Properties predicted by machine learning for real and hypothetical materials (not simulated directly).

Calculations on the a-Hf0.9Sc0.1O1.95/4H-SiC interface with ML-r2SCAN with hybrid band edges (remark: a learned potential made the glass; this method failed a lab check) yield a barrier height for electrons going from 4H-SiC to Hf0.9Sc0.1O1.95 of 0.86 eV.
With ML-r2SCAN with hybrid band edges, we obtain for the a-La0.8Ti0.2O1.6/4H-SiC interface (remark: a learned potential made the glass; this method failed a lab check) a barrier height for electrons going from 4H-SiC to La0.8Ti0.2O1.6 of 0.30 eV.
With ML-r2SCAN with hybrid band edges, we obtain for the a-HfAl1.71N0.19/1L MoS2 interface (remark: a learned potential made the glass; this method failed a lab check) a barrier height for electrons going from MoS2 to Hf1Al1.71N0.19 of 1.52 eV.
With ML-r2SCAN with hybrid band edges, we obtain for the a-Y0.6B0.4O1.5/SiGe interface (remark: a learned potential made the glass; this method failed a lab check) a barrier height for electrons going from SiGe to Y0.6B0.4O1.5 of 2.58 eV.
Calculations on the a-Mg0.8Si0.2O1.2/4H-SiC interface with ML-r2SCAN with hybrid band edges (remark: a learned potential made the glass; this method failed a lab check) yield a barrier height for electrons going from 4H-SiC to Mg0.8Si0.2O1.2 of 0.67 eV.
With ML-r2SCAN with hybrid band edges, we obtain for the a-Pr2O3/4H-SiC interface (remark: a learned potential made the glass; this method failed a lab check; 4f levels left out) a barrier height for electrons going from 4H-SiC to Pr2O3 of -0.29 eV.
With ML-r2SCAN with hybrid band edges, we obtain for the a-Ga0.9Ca0.1O1.45/1L WS2 interface (remark: a learned potential made the glass; this method failed a lab check) a barrier height for electrons going from WS2 to Ga0.9Ca0.1O1.45 of 0.14 eV.
Calculations on amorphous Sr0.8Mg0.2O1 on monolayer MoS2 with ML-r2SCAN with hybrid band edges (remark: a learned potential made the glass; this method failed a lab check) yield a barrier height for electrons going from MoS2 to Sr0.8Mg0.2O1 of 3.09 eV.
Calculations on the a-Si0.8Ta0.2O1.8N0.2/4H-SiC interface with ML-r2SCAN with hybrid band edges (remark: a learned potential made the glass; this method failed a lab check) yield a barrier height for electrons going from 4H-SiC to Si0.8Ta0.2O1.8N0.2 of 1.73 eV.
With ML-r2SCAN with hybrid band edges, we obtain for amorphous P1O0.91N0.39 on GaAs (remark: a learned potential made the glass; this method failed a lab check) a barrier height for electrons going from GaAs to P1O0.91N0.39 of 3.82 eV.
With ML-r2SCAN with hybrid band edges, we obtain for amorphous Ga0.9Si0.1S1.55 on GaN (remark: a learned potential made the glass; this method failed a lab check) a barrier height for electrons going from GaN to Ga0.9Si0.1S1.55 of 1.42 eV.
With ML-r2SCAN with hybrid band edges, we obtain for the a-Pr0.7Ti0.3O1.65/GaN interface (remark: a learned potential made the glass; this method failed a lab check; 4f levels left out) a barrier height for electrons going from GaN to Pr0.7Ti0.3O1.65 of 1.58 eV.
With ML-r2SCAN with hybrid band edges, we obtain for the a-In0.8Ta0.2O1.7/Si3Ge interface (remark: a learned potential made the glass; this method failed a lab check) a barrier height for electrons going from Si3Ge to In0.8Ta0.2O1.7 of -0.67 eV.
With ML-r2SCAN with hybrid band edges, we obtain for the a-K2Ti2O5/4H-SiC interface (remark: a learned potential made the glass; this method failed a lab check) a barrier height for electrons going from 4H-SiC to K2Ti2O5 of 0.29 eV.
With ML-r2SCAN with hybrid band edges, we obtain for the a-Sc0.9Hf0.1O1.13N0.28/GaN interface (remark: a learned potential made the glass; this method failed a lab check) a barrier height for electrons going from GaN to Sc0.9Hf0.1O1.13N0.28 of 1.27 eV.
With ML-r2SCAN with hybrid band edges, we obtain for amorphous Si0.7La0.3O1.85 on monolayer MoS2 (remark: a learned potential made the glass; this method failed a lab check) a barrier height for electrons going from MoS2 to Si0.7La0.3O1.85 of 3.09 eV.
Calculations on the a-Nd0.6Sc0.4O1.5/4H-SiC interface with ML-r2SCAN with hybrid band edges (remark: a learned potential made the glass; this method failed a lab check; 4f levels left out) yield a barrier height for electrons going from 4H-SiC to Nd0.6Sc0.4O1.5 of 0.11 eV.
Calculations on the a-Ta0.6Al0.4O1.8N0.2/1L WS2 interface with ML-r2SCAN with hybrid band edges (remark: a learned potential made the glass; this method failed a lab check) yield a barrier height for electrons going from WS2 to Ta0.6Al0.4O1.8N0.2 of 0.88 eV.
Calculations on the a-SrZrO3/1L MoS2 interface with ML-r2SCAN with hybrid band edges (remark: a learned potential made the glass; this method failed a lab check) yield a barrier height for electrons going from MoS2 to SrZrO3 of 3.44 eV.
Calculations on amorphous La2Hf2O7 on Si with ML-r2SCAN with hybrid band edges (remark: a learned potential made the glass; this method failed a lab check) yield a barrier height for electrons going from Si to La2Hf2O7 of 1.78 eV.
Calculations on the a-Ca0.6Ta0.4Se1.6/GaN interface with ML-r2SCAN with hybrid band edges (remark: a learned potential made the glass; this method failed a lab check) yield a barrier height for electrons going from GaN to Ca0.6Ta0.4Se1.6 of 1.01 eV.
With ML-r2SCAN with hybrid band edges, we obtain for the a-Hf0.7Mg0.3S1.7/GaN interface (remark: a learned potential made the glass; this method failed a lab check) a barrier height for electrons going from GaN to Hf0.7Mg0.3S1.7 of 1.02 eV.
With ML-r2SCAN with hybrid band edges, we obtain for amorphous Hf1O1.71N0.19 on InGaAs2 (remark: a learned potential made the glass; this method failed a lab check) a barrier height for electrons going from InGaAs2 to Hf1O1.71N0.19 of 2.64 eV.
With ML-r2SCAN with hybrid band edges, we obtain for the a-Ga0.6Ti0.4O1.46N0.16/GaN interface (remark: a learned potential made the glass; this method failed a lab check) a barrier height for electrons going from GaN to Ga0.6Ti0.4O1.46N0.16 of 1.03 eV.